Approximate values: calculated results with some random noise added.

Checked the approximate HSE06 with spin–orbit coupling change in n-type Schottky barrier height for sample 3 of the Si/amorphous Ti0.33Si0.67 junction with Sn in place of Si at site 1 of the film (neighbour shell of 4 Si) and got about 0.14 eV.
In approximate r2SCAN (Ansatz, on VASP's structure, force limit: 0.01), the change in n-type Schottky barrier height associated with sample 18 of the Si/amorphous Ti0.50Si0.50 junction with Si replaced by C at site 12 of the film (neighbour shell of 8 Ti and 1 Si) is about 0.06 eV.
Here the (3-/2-) CTL above the VBM for Si_Zr-Ca_Zr in baddeleyite (ZrO2) (remark: some electrons of Ca_Zr–Si_Zr(-3) may be the host's own) is given by approximate HSE06 as 4.79 eV.
Checked the approximate r2SCAN three-dimensional diffusion barrier (upper limit) for Ge migration by the interstitial mechanism in GaN (P63mc, wurtzite, charge +2) and got 1.0 eV.
Turning to 1L-MgAl2S4/1L-MoSe2 (remark: this method failed a lab check: barrier for holes), the approximate r2SCAN+rVV10 with HSE06 band edges barrier height for holes going from MoSe2 to MgAl2S4 amounts to about 0.27 eV.
The short answer is that the approximate r2SCAN mean segregation energy ΔE_seg per point defect for a Σ9(114) grain boundary in Ir with its roomy atom taken out and its tight atom taken out, in a 2-fold cell is about 0.0 eV.
If you need the migration energy barrier along the [0 0 1] direction for migration of the aluminum interstitial in Si2N2O (Cmc2_1, orthorhombic, q=+1), approximate HSE06 gives about 0.7 eV.
Going by approximate r2SCAN, the (0/2+) CTL above the VBM for Te on As's site next to interstitial H in zinc-blende AlAs (F-43m) (remark: Te_As–H_i(+2) is lower with its parts further apart) should be -0.33 eV.
Result for 1L-HfSe2/1L-SnS (remark: this method failed a lab check: barrier for holes), approximate r2SCAN+rVV10 with HSE06 band edges level, barrier height for holes going from SnS to HfSe2: about 0.4 eV.
